Learned estimates of DFT results (not first-principles results):

Task: estimate the ML-r2SCAN+rVV10 with HSE06 band edges result for the hexagonal BN (0001)/LaP (100) heterojunction.
Answer: VBO (film − the substrate) -2.98 eV